Approximate values from a learned model for materials that may not exist (not first-principles results)

| crystal | symmetry | system | theory | remark | result |
|---|---|---|---|---|---|
| In0.375Al0.5Ga0.125As/Ge0.0625Si0.9375 heterojunction, strained to GaSb (001) | - | - | ML-HSE06 + SOC | this method failed a lab check | valence band offset of In0.375Al0.5Ga0.125As with respect to Si0.9375Ge0.0625 -0.34 eV |
| lisiguangite (PtCuBiS3) | - | magnesium on the copper site (Mg_{Cu}) | ML-DD-RSH-CAM | further charges may be stable | ε(+/0) − Ev 1.29 eV |
| rhombohedral IrRu3Te8 | R-3m, No. 166 | - | ML-r²SCAN | - | bulk modulus B 62 GPa |
| La4Bi3Se | P2/c | neutral Bi vacancy, Bi-rich | ML-r²SCAN | - | formation enthalpy 3.52 eV |
| Cs3CoCl5 | I4/mcm | (001) surface, from the bulk band edges | ML-HSE | - | IP 6.65 eV |
| TcMo2Os7Pd14 | R3m | - | ML-r²SCAN | - | estimated Eg 0.00 eV |
| NaZr8NbC8Sb2 | R-3m | - | ML-r²SCAN | - | shear modulus G 88 GPa |
| monoclinic C6H6N4O | P21/c, No. 14 | - | ML-HSE | - | optical dielectric constant 2.93 |
| non-crystalline Hf0.76Ba0.24O1.76 | - | - | ML-r²SCAN+rVV10 | a learned potential made the glass | E-modulus 101 GPa |
| orthorhombic Lu3O4Br | Cmcm, No. 63 | carbon on the oxygen site (C_{O}) | ML-r²SCAN with HSE06 band edges | further charges may be stable | ε(+/0) − Ev 3.00 eV |
| monoclinic C3H5F5O2S | P21/c, No. 14 | - | ML-r²SCAN+rVV10 | - | hole eff. mass 13.7 m_0 |
| TiNi2Ga on Ga2AsP(110) | - | - | ML-r²SCAN with HSE06 band edges | this method failed a lab check | n-type Schottky barrier height 0.91 eV |